CsS2O6 (space group R-3m) by ML-r²SCAN → hydrostatic bulk modulus 12 GPa